Predictions of a model fitted to DFT for materials that may not exist.

- Ru in P63/mmc, dilute Au solute: ML-DFT (r2SCAN) solution energy relative to the elemental solute 1.45 eV
- strontium in Im-3m, dilute Ga impurity: ML-DFT (r2SCAN) solution energy relative to the elemental solute -0.07 eV